Ce$_{2}$TaNbN$_{5}$ in Cmc2$_{1}$ by ML-DFT (r2SCAN) => σ$_{abs}$/V for a small spherical nanoparticle in water at λ = 400–700 nm 9.0 μm²/μm³
Ba6Sr11Al12Zn24Cu3 in P-4m2 by ML-DFT (r2SCAN) => σ$_{abs}$/V for a small spherical nanoparticle in water at λ = 400–700 nm 19.6 μm²/μm³
LaIn$_{8}$Si$_{2}$Sn$_{4}$ in P2$_{1}$/c by ML-DFT (r2SCAN) => σ$_{abs}$/V for a small spherical nanoparticle in water at λ = 400–700 nm 8.57 μm²/μm³
La$_{3}$Y$_{4}$Ag$_{3}$Rh$_{2}$ in Pmm2 by ML-DFT (r2SCAN) => σ$_{abs}$/V for a small spherical nanoparticle in water at λ = 400–700 nm 22.0 μm²/μm³
Ga$_{15}$NiSn$_{5}$Pt$_{5}$ in Cmmm by ML-DFT (r2SCAN) => σ$_{abs}$/V for a small spherical nanoparticle in water at λ = 400–700 nm 11.6 μm²/μm³
Sr$_{7}$Mg$_{3}$O$_{2}$ in I4/mmm by ML-r2SCAN+rVV10 => σ$_{abs}$/V for a small spherical nanoparticle in water at λ = 400–700 nm 39.6 μm²/μm³
Ti$_{4}$NbCo in C2/m by ML-DFT (r2SCAN) => σ$_{abs}$/V for a small spherical nanoparticle in water at λ = 400–700 nm 12.1 μm²/μm³
Zr$_{3}$V$_{6}$Mo$_{2}$Ir$_{18}$Au$_{15}$ in P3m1 by ML-DFT (r2SCAN) => σ$_{abs}$/V for a small spherical nanoparticle in water at λ = 400–700 nm 9.8 μm²/μm³
ZrV$_{3}$As$_{4}$ in P3m1 by ML-DFT (r2SCAN) => σ$_{abs}$/V for a small spherical nanoparticle in water at λ = 400–700 nm 13.3 μm²/μm³
Ru$_{6}$Sc$_{5}$Sb in Immm by ML-DFT (r2SCAN) => σ$_{abs}$/V for a small spherical nanoparticle in water at λ = 400–700 nm 12.0 μm²/μm³
Y6Sc10NbSe23 in P4/nmm by ML-DFT (r2SCAN) => σ$_{abs}$/V for a small spherical nanoparticle in water at λ = 400–700 nm 5.89 μm²/μm³
Nb$_{3}$Zn$_{5}$Sn$_{10}$Ir$_{12}$Pt$_{6}$ in P1 by ML-DFT (r2SCAN) => σ$_{abs}$/V for a small spherical nanoparticle in water at λ = 400–700 nm 11.6 μm²/μm³